Approximate values from a learned model for real and hypothetical materials (not simulated directly).

Se70Sb16Zr9Ag5 glass; ML-r2SCAN+rVV10 (remark: a learned potential made the glass); Young's modulus 22.4 GPa
amorphous Ti84Ge9Si7 oxide; ML-r2SCAN+rVV10 (remark: a learned potential made the glass); Young's modulus 110 GPa
SiO2-SnO2 glass (49 mol% SnO2, balance SiO2); ML-r2SCAN+rVV10 (remark: a learned potential made the glass); Young's modulus 78 GPa
Sb55Ti26Se19 glass; ML-r2SCAN+rVV10 (remark: a learned potential made the glass); Young's modulus 42.6 GPa